# A fitted model's guesses

Crystal; Symmetry; System; Theory; Energy cost of swapping two nearby atoms [eV]
Cu2Ge2O5; P-1; Ge_Cu + Cu_Ge antisite pair, charge: 0; ML-r2SCAN; 2.47
BaZnSn2; I4/mmm; Sn and Zn on each other's sites, charge: 0; ML-r2SCAN+rVV10; 0.72
AgCuBe2S4; I-42m; Ag_Cu + Cu_Ag antisite pair, charge: 0; ML-r2SCAN; -0.01
MnIr3Ga2; Cmmm; Ga and Ir on each other's sites, charge: 0; ML-r2SCAN; 1.62
SrRuO3; C2/m; Ru_Sr + Sr_Ru antisite pair, charge: 0; ML-r2SCAN+U; 4.71
Ba2ZrGeO6; P4mm; Ge_Zr + Zr_Ge antisite pair, charge: 0; ML-r2SCAN; 1.19
ZrMoO4; I4_1md; Zr_Mo + Mo_Zr antisite pair, charge: 0; ML-r2SCAN; 0.06
CsBaGe9As12P; Pnma; P_Cs + Cs_P antisite pair, charge: 0; ML-r2SCAN; 3.19
GaNiGe3; R-3m; Ni_Ge + Ge_Ni antisite pair, charge: 0; ML-r2SCAN; 1.50
Zn2InPS2; P3m1; In_Zn + Zn_In antisite pair, charge: 0; ML-r2SCAN+rVV10; 0.04
TiAl2; P6_3/mmc; Al_Ti + Ti_Al antisite pair, charge: 0; ML-r2SCAN; 2.02
BaCeMn₂O₅; P4/mmm, No. 123; Mn and Ce on each other's sites, charge: 0; ML-r2SCAN+U; 2.44
TiV2HgC2; P63/mmc; C and Hg on each other's sites, charge: 0; ML-r2SCAN; 4.97
BeAg2SnSe2S2; P-1; Ag/Be site exchange, charge: 0; ML-r2SCAN; 0.48
La3CuGeS7; P6_3; Cu_Ge + Ge_Cu antisite pair, charge: 0; ML-r2SCAN; 2.72
BaCuBi; P6_3/mmc; Cu_Bi + Bi_Cu antisite pair, charge: 0; ML-r2SCAN+rVV10; 2.49